Task: estimate the ML-HSE06+SOC result for the interface of Ga₀.₁₈₇₅Al₀.₈₁₂₅N with In₀.₂₅Al₀.₅Ga₀.₂₅N grown on Al₀.₃₇₅Ga₀.₆₂₅N(101̄0) (remark: this method failed a lab check).
Answer: VBO (Al₀.₈₁₂₅Ga₀.₁₈₇₅N relative to In₀.₂₅Al₀.₅Ga₀.₂₅N) -0.6 eV

Task: estimate the ML-HSE06+SOC result for the interface of AlSb₀.₈₇₅As₀.₁₂₅ with In₀.₃₇₅Ga₀.₆₂₅As₀.₃₁₂₅P₀.₆₈₇₅ grown on InAs(001) (remark: this method failed a lab check).
Answer: VBO (AlAs₀.₁₂₅Sb₀.₈₇₅ relative to In₀.₃₇₅Ga₀.₆₂₅As₀.₃₁₂₅P₀.₆₈₇₅) 0.0 eV

Q: What does ML-HSE06+SOC give for the interface of Ga₀.₀₆₂₅In₀.₉₃₇₅As with In₀.₅Al₀.₅P₀.₅Sb₀.₅ grown on InAs₀.₁₈₇₅P₀.₈₁₂₅(001) (remark: this method failed a lab check)?
A: The VBO (In₀.₉₃₇₅Ga₀.₀₆₂₅As relative to In₀.₅Al₀.₅P₀.₅Sb₀.₅) is 0.0 eV.

Q: What does ML-HSE06+SOC give for AlN/Mg0.0625Cd0.0625Zn0.875O on AlN(0001) (remark: this method failed a lab check)?
A: The VBO (AlN relative to Mg₀.₀₆₂₅Cd₀.₀₆₂₅Zn₀.₈₇₅O) is -0.9 eV.

Q: What does ML-HSE06+SOC give for the interface of In₀.₇₅Ga₀.₂₅As₀.₈₇₅P₀.₁₂₅ with In₀.₃₇₅Ga₀.₆₂₅As₀.₃₇₅P₀.₆₂₅ grown on InP(001) (remark: this method failed a lab check)?
A: The VBO (In₀.₇₅Ga₀.₂₅As₀.₈₇₅P₀.₁₂₅ relative to In₀.₃₇₅Ga₀.₆₂₅As₀.₃₇₅P₀.₆₂₅) is 0.1 eV.

Q: What does ML-HSE06+SOC give for the interface of Al₀.₃₇₅In₀.₆₂₅As with Al₀.₅₆₂₅Ga₀.₄₃₇₅As₀.₅Sb₀.₅ grown on InP(110) (remark: this method failed a lab check)?
A: The VBO (In₀.₆₂₅Al₀.₃₇₅As relative to Al₀.₅₆₂₅Ga₀.₄₃₇₅As₀.₅Sb₀.₅) is -0.3 eV.

Q: What does ML-HSE06+SOC give for the interface of Ga₀.₈₁₂₅Al₀.₁₈₇₅As with ZnTe₀.₃₇₅Se₀.₆₂₅ grown on GaAs(001) (remark: this method failed a lab check)?
A: The VBO (Al₀.₁₈₇₅Ga₀.₈₁₂₅As relative to ZnSe₀.₆₂₅Te₀.₃₇₅) is 0.2 eV.

Task: estimate the ML-HSE06+SOC result for the interface of In₀.₂₅Ga₀.₇₅As₀.₁₂₅P₀.₈₇₅ with Ga₀.₂₅Al₀.₇₅As grown on AlAs₀.₅P₀.₅(001) (remark: this method failed a lab check).
Answer: VBO (In₀.₂₅Ga₀.₇₅As₀.₁₂₅P₀.₈₇₅ relative to Al₀.₇₅Ga₀.₂₅As) 0.0 eV